{"formula": "Ce2Y2FePdSe6", "sg": "Cmcm", "xc": "ML-DFT-HSE06", "estimated bandgap [eV]": 0.89}
{"formula": "PtS4Ta", "sg": "C2/m, No. 12", "xc": "ML-DFT-HSE06", "estimated bandgap [eV]": 0.00}
{"formula": "KAgCu2Cl4", "sg": "I222", "xc": "ML-DFT-HSE06", "estimated bandgap [eV]": 3.20}
{"formula": "N2O3", "sg": "I2_12_12_1, No. 24", "xc": "ML-DFT-HSE06", "estimated bandgap [eV]": 3.77}
{"formula": "SrMgPd4Sn2", "sg": "R-3m", "xc": "ML-DFT-HSE06", "estimated bandgap [eV]": 0.00}
{"formula": "Bi3Gd4Na4O17Ta", "sg": "P4/mmm, No. 123", "xc": "ML-DFT-HSE06", "estimated bandgap [eV]": 0.38}
{"formula": "Ca2CdNa3P3", "sg": "Cmcm, No. 63", "xc": "ML-DFT-HSE06", "estimated bandgap [eV]": 1.75}
{"formula": "Ni2(TeO3)F2", "sg": "Pnma", "xc": "ML-DFT-HSE06", "estimated bandgap [eV]": 4.74}
{"formula": "C10H14MnN4O8", "sg": "P-1", "xc": "ML-DFT-HSE06", "estimated bandgap [eV]": 3.14}
{"formula": "CsO3Ti", "sg": "P-1, No. 2", "xc": "ML-HSEsol", "estimated bandgap [eV]": 4.85}
{"formula": "Ca4Sb4Se5O5", "sg": "Imm2", "xc": "ML-DFT-HSE06", "estimated bandgap [eV]": 0.68}
{"formula": "Ca4NiO5", "sg": "Pmc2_1, No. 26", "xc": "ML-DFT-HSE06", "estimated bandgap [eV]": 3.90}
{"formula": "Ag4Na8Pd3S12", "sg": "P-4m2, No. 115", "xc": "ML-DFT-HSE06", "estimated bandgap [eV]": 0.27}
{"formula": "K4P3NbO12", "sg": "R-3m", "xc": "ML-DFT-HSE06", "estimated bandgap [eV]": 4.31}
{"formula": "AsBi3Se6", "sg": "Cm, No. 8", "xc": "ML-DFT-HSE06", "estimated bandgap [eV]": 0.87}
{"formula": "Y(HSeO3)2·H2O", "sg": "P-1, No. 2", "xc": "ML-DFT-HSE06", "estimated bandgap [eV]": 5.57}